Within ML-r2SCAN with spin–orbit coupling, Ti₂Ga₂O₇ [C2/c, monoclinic] is found to have a conduction spin splitting of 0.0 meV. KBaRuH6 [I-4m2] was studied in ML-r2SCAN with spin–orbit coupling, where its conduction spin splitting equals 0.2 meV. RaTeO₄ [Pbcn, orthorhombic] was studied in ML-r2SCAN with spin–orbit coupling, where its conduction spin splitting equals 0.0 meV. Within ML-r2SCAN with spin–orbit coupling, Ba₂SnS₄ [Pna2₁, orthorhombic] is found to have a conduction spin splitting of 0.0 meV. Tb₉Sc₃Cr₈Ge₂S₃₄ [Pnma, orthorhombic] was studied in ML-r2SCAN with spin–orbit coupling, where its conduction spin splitting equals 0.0 meV. BiSc(AsO₄)₂ [P-3m1, trigonal] was studied in ML-r2SCAN with spin–orbit coupling, where its conduction spin splitting equals 0.0 meV. HfSe(P₂Se₆) [P1, triclinic] was studied in ML-r2SCAN with spin–orbit coupling, where its conduction spin splitting equals 10.7 meV. Within ML-r2SCAN with spin–orbit coupling, HgZn2Se3 [Fdd2] is found to have a conduction spin splitting of 0.0 meV.